Approximate values from a learned model for real and hypothetical materials:

Cs2KAl3F12 in R-3m, (10-10) surface by ML-r2SCAN+rVV10 -> ionization energy 8.1 eV
Ca2NNbO3 in Cmc21, (1 3 1) facet by ML-r2SCAN+rVV10 -> ionization energy 4.4 eV